Surrogate-model predictions

Cmcm TiSi2(010) on Fm-3m RbCl(100); estimated r²SCAN+rVV10 (remark: this method failed a lab check: work of separation); work of separation 0.31 J m⁻²
Ta2Se(001) (P4/nmm)/BaHI(001) (P4/nmm); estimated r²SCAN+rVV10 (remark: this method failed a lab check: work of separation); work of separation 0.24 J m⁻²
Ag2F(10-10) (P-3m1)/Al(100) (Fm-3m); estimated r²SCAN+rVV10; work of separation 2.39 J m⁻²
Ag(111) (Fm-3m)/KErS2(0001) (R-3m); estimated r²SCAN+rVV10 (remark: this method failed a lab check: work of separation); work of separation 0.3 J m⁻²
NbP(001) (I41md)/AgScO2(01-12) (R-3m); estimated r²SCAN+rVV10 (remark: this method failed a lab check: work of separation); work of separation 2.93 J m⁻²
P-3m1 TiSe2(0001) on F-43m ZrCoBi(100); estimated r²SCAN+rVV10 (remark: this method failed a lab check: work of separation); work of separation 1.4 J m⁻²
Tc(0001) (P63/mmc)/CdTe(111)B (F-43m); estimated r²SCAN+rVV10 (remark: this method failed a lab check: work of separation); work of separation 1.93 J m⁻²
MoO2(001) (P42/mnm)/MnAl(001) (P4/mmm); estimated r²SCAN+rVV10; work of separation 2.8 J m⁻²